# Approximate values from a learned model for possibly hypothetical materials

Calculations on a Cr (110) contact to 1L ZrS₂ with ML-r2SCAN+rVV10 yield a W_ad (unrelaxed) of 2.9 J/m².

Calculations on a ZrC (100) contact to 1L ZrSe₂ with ML-r2SCAN+rVV10 yield a W_ad (unrelaxed) of 0.8 J/m².

Calculations on a Ni (100) contact to 1L GeSe with ML-r2SCAN+rVV10 yield a W_ad (unrelaxed) of 3.5 J/m².

With ML-r2SCAN+rVV10, we obtain for monolayer GaTe on Ni(111) a W_ad (unrelaxed) of 1.1 J/m².

Calculations on a Ta₂Se contact to 1L GaTe with ML-r2SCAN+rVV10 yield a W_ad (unrelaxed) of 0.3 J/m².

Calculations on an Ir (111) contact to 1L WS₂ with ML-r2SCAN+rVV10 yield a W_ad (unrelaxed) of 1.2 J/m².

With ML-r2SCAN+rVV10, we obtain for a Td-WTe₂ contact to 1L phosphorene a W_ad (unrelaxed) of 0.3 J/m².

Calculations on an IrTe₂ contact to 1L BiOBr with ML-r2SCAN+rVV10 yield a W_ad (unrelaxed) of 0.2 J/m².

Calculations on a Ta (111) contact to 1L SnO with ML-r2SCAN+rVV10 yield a W_ad (unrelaxed) of 2.3 J/m².

Calculations on monolayer WSi2N4 on TiTe2 with ML-r2SCAN+rVV10 yield a W_ad (unrelaxed) of 0.3 J/m².

With ML-r2SCAN+rVV10, we obtain for a Nb (100) contact to 1L ZrSe₂ a W_ad (unrelaxed) of 2.6 J/m².

Calculations on monolayer MoSSe (S side down) on Pb(110) with ML-r2SCAN+rVV10 yield a W_ad (unrelaxed) of 0.5 J/m².